| Formula | Symmetry | System | Functional | Remark | Result |
|---|---|---|---|---|---|
| Cu2MgGeTe2O2 | Fmm2 | - | ML-r2SCAN | without LO-TO splitting | highest Γ-point phonon frequency 556 cm^-1 |
| As2Se2S(11-20) surface | R3m | - | ML-r²SCAN+rVV10 | - | IP 5.40 eV |
| Ba3(BO3)P | P63/mmc | Be incorporated on the B sublattice | ML-HSE06 | further charges may be stable | E(0/-) - E_VBM 0.04 eV |
| Sn11H11IN4Al | P-1 | - | ML-r²SCAN+rVV10 | - | effective mass of electrons 0.60 mₑ |